Estimated by a model fitted to DFT

Crystal  Theory  Remark  Work of separation [J/m²]
Hf$_5$Ge$_3$(0001) (P6$_3$/mcm)/ZnS(111)A (F-43m) interface  ML-r2SCAN+rVV10  this method failed a lab check: work of separation  2.3
HfC(100) (Fm-3m)/TaNi$_2$(001) (I4/mmm) interface  ML-r2SCAN+rVV10  -  4.3
LaScO$_3$(100) (Pnma)/MoSe$_2$(0001) (P6$_3$/mmc) interface  ML-r2SCAN+rVV10  -  0.4
Fm-3m YH2(110) on P63/mmc Ti2AlN(0001)  ML-r2SCAN+rVV10  -  2
Mo$_3$Ga(100) (Pm-3n)/ZrC(100) (Fm-3m) interface  ML-r2SCAN+rVV10  -  3.8
FePt(001) (P4/mmm)/ZrCoBi(100) (F-43m) interface  ML-r2SCAN+rVV10  this method failed a lab check: work of separation  3.2
Fe(111) (Im-3m)/MgPd(111) (Pm-3m) interface  ML-r2SCAN+rVV10  -  2.6
LiPd(10-10) (P-6m2)/CuAl$_2$(110) (I4/mcm) interface  ML-r2SCAN+rVV10  -  3.5
V(100) (Im-3m)/TiS$_2$(0001) (P-3m1) interface  ML-r2SCAN+rVV10  this method failed a lab check: work of separation  3.3
Pm-3m Mg3NF3(100) on Fm-3m SrCl2(111)  ML-r2SCAN+rVV10  -  0.4
CaO$_2$(001) (I4/mmm)/K$_3$OI(100) (Pm-3m) interface  ML-r2SCAN+rVV10  -  0.8
Al(001)/ZrSi$_2$(001)  ML-r2SCAN+rVV10  this method has passed no lab check, and failed one on pairs that react  2.3